All values below are estimates from a machine-learned model of what the named method would give, not calculations or measurements. Some random noise has been added.

Density functional theory with estimated r²SCAN+rVV10 puts the impurity-modified work of separation for Hf(0001) bonded to baddeleyite-structured HfO₂(111) with 8.9 Cl atoms per square nanometre in between (remark: this method failed a lab check: a work of adhesion's change between two substrates) at 0.4 J/m^2.
For As_O–S_O in corundum (Al2O3), we find the estimated HSE06 binding energy (positive if they attract) (between neutral defects) to be 0.5 eV.
With the estimated r2SCAN functional, the dopant segregation energy (best interface site relative to the semiconductor interior, negative if the interface is preferred) for the B interstitial placed at the LaIr₂-on-Si(110) interface (remark: an idealized interface) works out to about -3.6 eV.
For reference, the estimated HSE06 pair binding energy (energy cost of separating the pair) for neutral pair from neutral constituents for Nb on Si's site next to interstitial Ni in diamond cubic Si (Fd-3m) is 0.6 eV.
Estimated HSE06 puts the complex binding energy (isolated defects minus complex) for neutral defects for the H-Mn pair (H_Ge–Mn_i) in diamond-cubic germanium (Fd-3m) at 3.13 eV.
